Estimated by a model fitted to DFT

Task: estimate the ML-HSE06 hybrid DFT result for interstitial Co paired with interstitial F (Co$_{i}$–F$_{i}$) in monoclinic HfO$_{2}$ (remark: shallow levels aren't counted).
Answer: charge-state transition level (2+/+) referenced to the VBM 1.65 eV

Q: What does ML-predicted HSE06 hybrid DFT give for a substitutional Co dopant paired with a substitutional Sb dopant (Co$_{Si}$–Sb$_{Si}$) in diamond cubic Si?
A: The E$_{bind}$ (positive if bound) for Co$_{Si}^{0}$ + Sb$_{Si}^{+}$ ⇌ (Co$_{Si}$-Sb$_{Si}$)$^{+}$ is 0.26 eV.

Task: estimate the ML-predicted HSE06 hybrid DFT result for Zr-site In paired with Zr-site Sc (In$_{Zr}$–Sc$_{Zr}$) in monoclinic ZrO$_{2}$ (space group P2$_{1}$/c).
Answer: E$_{bind}$ (positive if bound) for In$_{Zr}^{0}$ + Sc$_{Zr}^{0}$ ⇌ (In$_{Zr}$-Sc$_{Zr}$)$^{0}$ 1.02 eV

Q: What does surrogate HSE06 hybrid DFT give for Ge-site P paired with Si-site vanadium in zinc blende Si$_{0.5}$Ge$_{0.5}$ (space group F$\bar{4}$3m) (ordered alloy phase) (remark: shallow levels aren't counted)?
A: The charge-state transition level (+/0) referenced to the VBM is 0.15 eV.

Q: What does ML-estimated HSE06 hybrid DFT give for Si-site Hf paired with interstitial Li (Hf$_{Si}$–Li$_{i}$) in beta-Si$_{3}$N$_{4}$?
A: The E$_{bind}$ (positive if bound) for Fermi energy at the conduction band edge is 0.29 eV.

Task: estimate the estimated HSE06 hybrid DFT result for Ag on Si's site next to Al on Si's site in α-quartz SiO2 (space group P3221) (remark: shallow levels aren't counted).
Answer: charge-state transition level (0/−) referenced to the VBM 1.72 eV

Task: estimate the estimated HSE06 hybrid DFT result for a substitutional Si dopant paired with interstitial Cr (Si$_{C}$–Cr$_{i}$) in cubic diamond (C).
Answer: E$_{bind}$ (positive if bound) for Fermi energy at the valence band edge 0.48 eV

Q: What does ML-predicted HSE06 hybrid DFT give for Pt migration by the interstitial mechanism in CdTe (space group F-43m) (zinc-blende, charge +2)?
A: The migration barrier is 0.88 eV.

Task: estimate the ML-estimated HSE06 hybrid DFT result for Na on Mo's site next to interstitial Fe in 2H-MoS2 (space group P63/mmc).
Answer: E$_{bind}$ (positive if bound) for Na$_{Mo}^{-}$ + Fe$_{i}^{+}$ ⇌ (Na$_{Mo}$-Fe$_{i}$)$^{0}$ 1.98 eV

Task: estimate the surrogate r2SCAN meta-GGA result for I migration by the interstitial mechanism in La2O3 (space group P-3m1) (hexagonal, charge -1).
Answer: migration barrier 0.83 eV

Task: estimate the ML-estimated r2SCAN meta-GGA result for migration of the O$_{As}$–V$_{As}$ pair in zinc blende GaAs (2+ charge state).
Answer: migration barrier 2.36 eV

Task: estimate the surrogate r2SCAN meta-GGA result for interstitial Sn (Sn$_{i}$) diffusion in 4H-SiC (4+ charge state).
Answer: migration barrier 3.62 eV

Q: What does surrogate HSE06 hybrid DFT give for Si-site C paired with interstitial K (C$_{Si}$–K$_{i}$) in sinoite (Si$_{2}$N$_{2}$O)?
A: The E$_{bind}$ (positive if bound) for C$_{Si}^{2-}$ + K$_{i}^{+}$ ⇌ (C$_{Si}$-K$_{i}$)$^{-}$ is 3.2 eV.

Task: estimate the ML-r2SCAN meta-GGA result for Cu migration by the interstitial mechanism in GeO2 (space group P3121) (α-quartz, charge 0).
Answer: migration barrier 0.25 eV

Task: estimate the estimated HSE06 hybrid DFT result for Cl on N's site next to P on N's site in h-BN (space group P63/mmc).
Answer: E$_{bind}$ (positive if bound) for Cl$_{N}^{0}$ + P$_{N}^{0}$ ⇌ (Cl$_{N}$-P$_{N}$)$^{0}$ 0.96 eV

Task: estimate the surrogate HSE06 hybrid DFT result for In-site Sr paired with Ga-site W (Sr$_{In}$–W$_{Ga}$) in Ga1 In1 O4 Zn1 (space group P2/m) (ordered alloy phase) (remark: shallow levels aren't counted).
Answer: charge-state transition level (+/0) referenced to the VBM 2.87 eV